Machine-learning estimates, not calculations

cubic ZrRh$_3$(100)/hexagonal BN(0001) interface by ML-r²SCAN+rVV10 (remark: this method failed a lab check: work of separation) -> work of separation per unit area 0.88 J m⁻²
I4/mcm Mo2B(211) on Fd-3m PrPt2(110) by ML-r²SCAN+rVV10 -> work of separation per unit area 3.65 J m⁻²